Estimates from a network trained on simulations for known or invented materials (not first-principles results).

[ML-r²SCAN+rVV10] C24H22I6S6 (space group P-1), (011) surface: surface energy γ = 0.1 J/m2